According to ML-DFT-r2SCAN, the crystalline HfYN₂/a-HfO₂ interface (remark: a learned potential made the glass; this method failed a lab check) has an eWF of 3.35 eV.
According to ML-r2SCAN+rVV10 with HSE06 band edges, BP(110) with an Au(001) overlayer has an n-type Schottky barrier height of 1.29 eV.
According to ML-r2SCAN+rVV10, amorphous Zn65Fe35 oxide (remark: a learned potential made the glass) has a mass density (ρ) of 5.40 g/cm^3.
According to ML-r2SCAN+rVV10, AsFr₂InTe (space group C2/m, no. 12) has an enthalpy of formation of -0.81 eV per atom.
At the ML-HSE06 with spin-orbit coupling where it matters, over all directions level, CuMgGe3N5 (space group Cmcm) shows an electron effective mass m* of 0.32 m_e.
At the ML-r2SCAN with HSE06's shift level, Si₁₆.₆B₇.₆Zr₅.₅Ge₄.₈O₆₅.₄ glass (remark: a learned potential made the glass; this method failed a lab check) shows an estimated optical gap E_opt from Tauc extrapolation of 6.03 eV.
At the ML-DFT-r2SCAN level, Fe3CoB4 (space group Pm) shows a mean linear CTE at room temperature of 8.5 10⁻⁶/K.
At the ML-DFT-r2SCAN level, ScInGa (space group Cmcm) shows an incompressibility of 76 GPa.
According to ML-DFT-HSE06, the (001) surface of Gd2AsO5 (space group P4/n) (from the bulk band edges) has an ionization energy of 6.77 eV.
According to ML-DFT-r2SCAN, the (100) face of BaCaCsH₃S (space group I4mm, no. 107) has an ionization energy of 4.37 eV.
At the ML-r2SCAN+U level, CoO₈Tc₂ (space group P3̄m1, no. 164) shows an electron effective mass m* of 3.9 m_e.
At the ML-r2SCAN+D4 level, CLiN₂Na (space group P4/nmm, no. 129) shows a static ε_r of 6.9.
According to ML-DFT-r2SCAN, silicon-tellurium-sulfur glass (34 at.% Si, 46 at.% Te and 20 at.% S) (remark: a learned potential made the glass) has a static dielectric constant ε_0 of 8.4.
At the ML-DFT-r2SCAN level, Al₁₀Pd₁₄Rh₂Sr₇ (space group P3̄, no. 147) shows an incompressibility of 80 GPa.
At the ML model of the study of adsorption in HSE06+D4 (starting from r2SCAN's structures) level, the (001) face of BaC₃Ti (space group C2/m, no. 12) shows a HSE06+D4 adsorption energy of sulfur of -1.93 eV.
At the ML-DFT-r2SCAN level, the (110) surface of NaGaMo3O11 (space group Pna21) (from the bulk band edges) shows an ionization energy of 8.85 eV.
According to ML-r2SCAN+rVV10 with HSE06 band edges, ML InSe contacted by NiTe₂ (remark: this method failed a lab check) has an n-type Schottky barrier height of 0.55 eV.
At the ML-r2SCAN+rVV10 level, B₂₃.₉P₆.₇Al₆.₇O₆₂.₇ glass (remark: a learned potential made the glass) shows a mass density (ρ) of 2.11 g/cm^3.
At the ML model of a learned potential level, amorphous Sb16Ge9Se75 shows a mass density (ρ) of 4.58 g/cm^3.
According to ML-DFT-HSE06, the (100) face of Br₂Rb (space group Pnna, no. 52) (from the bulk band edges) has an ionization energy of 6.90 eV.
According to ML-r2SCAN+rVV10, a cubic Co₂FeGa(100)/cubic YSb(100) stack (remark: this method failed a lab check) has a work of separation (WoS) of 2.58 J m⁻².
According to ML-r2SCAN and r2SCAN+rVV10, CsBr (space group Fm-3m) has a static ε_r of 5.00.
According to ML-DFT-r2SCAN, GeO₅Sc₂ (space group P1̄, no. 2) has a valence-band hole effective mass of 3.5 m_e.
At the ML-HSE06 + spin-orbit coupling level, the interface of In₀.₃₁₂₅Al₀.₁₈₇₅Ga₀.₅As₀.₃₁₂₅P₀.₆₈₇₅ with AlAsSb (12.5% Sb) (substrate: In₀.₁₂₅Ga₀.₈₇₅As(001)) (remark: this method failed a lab check) shows a valence-band edge of In₀.₃₁₂₅Al₀.₁₈₇₅Ga₀.₅As₀.₃₁₂₅P₀.₆₈₇₅ above that of AlAs₀.₈₇₅Sb₀.₁₂₅ of -0.04 eV.